Machine-learning estimates for known or invented materials (not calculations).

compound; symmetry; case; theory; remark; result
Ta/ZnO(10-10); -; -; ML-r2SCAN with HSE06 band edges; this method failed a lab check; n-type SBH -0.18 eV
1L-GeS/ZrSiSe; -; -; ML-r2SCAN+rVV10; -; ideal work of separation (unrelaxed) 0.30 J m-2
Nb3Sn(100)/FeZrTe2(001) [I-42d]; -; -; ML-r2SCAN+rVV10 with HSE06 band edges; this method failed a lab check; n-type SBH 0.59 eV
(1 0 0) IrHf3 surface; Pm-3n; -; ML-r²SCAN; -; WF 3.67 eV
YCrSe3; Pnma; -; ML-r²SCAN; -; electron effective mass 0.73 m₀
Zr7TiCr4B13; R3m; (01-12) surface; ML-r²SCAN; -; WF 3.79 eV
W3Tm2Se12; C2/c; -; ML-HSE06; -; ion-clamped dielectric constant 7.62
Zr2V2W2Zn; I4/mmm; -; ML-r²SCAN; -; ρ(300 K) 43.3 μΩ cm
(0 0 1) Bi2Mo2Al3 surface; I4/mmm; -; ML-RPBE; -; adsorption energy of OH calculated with the RPBE functional 0.94 eV
ReTi2La4O12; P2_1; -; ML-r2SCAN+U; -; mh 7.6 m₀
Hf; P6/mmm; dilute Al solute; ML-r²SCAN; -; impurity solution energy relative to its pure element -0.53 eV
Ge covered by Mg0.9Sm0.1O1.05; -; -; ML-r2SCAN with hybrid band edges; "a learned potential made the glass; this method failed a lab check; 4f levels left out"; electron injection barrier 2.35 eV
a-Ge16Si20Se64; -; -; ML-r2SCAN+D3; a learned potential made the glass; estimated energy gap excluding band tails 1.99 eV
1L-Bi2Te3/ZrSiTe; -; -; ML-r2SCAN+rVV10; -; ideal work of separation (unrelaxed) 0.27 J m-2
KSbO3–AgSbO3 heterointerface, coherently strained to (001)-oriented AgNbO3; -; -; an ML model of a dielectric-dependent hybrid + spin-orbit coupling; this method failed a lab check; conduction band lineup (second layer measured from the first layer) 0.31 eV
(1 0 0) GdB2O5H surface; P2_1; from the bulk band edges; ML-HSE06; -; E_vac − E_VBM 7.68 eV
CrGaF10; P21/c; -; ML-HSE06; -; ion-clamped dielectric constant 2.65
Hf2Sm3Sb4Se3; Fm-3m; -; ML-PBEsol; -; ρ(300 K) 39.0 μΩ cm
amorphous Si93S7 oxide; -; -; an ML model of a learned potential; -; mass density 2.22 g cm⁻³
SiO2 with a Zn3Mn overlayer; -; -; ML-r²SCAN; "a learned potential made the glass; this method failed a lab check"; Φm,eff 3.98 eV
amorphous 91SnO2·9MgO; -; -; ML-r2SCAN+rVV10; a learned potential made the glass; tensile modulus 129 GPa
RuSbAs; I-4m2; Sb vacancy; ML-HSE06; further charges may be stable; charge-state transition level (0/−) referenced to the VBM 0.40 eV
VTa2Sb; Ama2; -; ML-r2SCAN+rVV10; -; estimated electronic band gap 0.00 eV
Bi3Se4(0001) covered by HfS3(001); -; -; ML-r2SCAN+rVV10; this method failed a lab check; W_sep 0.29 J m-2
ordered Ba1.5Ca0.5Zn; P4/mmm; -; ML-r²SCAN; -; unscreened plasma frequency 3.08 eV
amorphous 61.1SnO2·27.1P2O5·11.8Y2O3; -; -; ML-r2SCAN with HSE06's shift; "a learned potential made the glass; this method failed a lab check"; estimated Eg (Tauc) 4.06 eV
ZrK2As2S6; P-3; -; ML-r2SCAN+rVV10; -; bulk elastic modulus 26.0 GPa
GaZn2AgSe4; I-42m; N replacing Se; ML-DD-RSH-CAM; further charges may be stable; charge-state transition level (0/−) referenced to the VBM 0.44 eV
CdSe; Pnma; Cd and Se on each other's sites, charge: 0; ML-r2SCAN+rVV10; -; formation energy of a close antisite pair 3.97 eV
Ca2LiSeI3; Ama2; -; ML-HSE06+D3; -; estimated electronic band gap 4.29 eV
Sc6TeSe2O6; I4/mmm; Te vacancy; ML-HSE06; further charges may be stable; charge-state transition level (+/0) referenced to the VBM 1.48 eV
CaAgP(10-10)/tetragonal ZrO2(101) interface; -; -; ML-r2SCAN+rVV10 with HSE06 band edges; -; valence band lineup (film measured from the substrate) 4.50 eV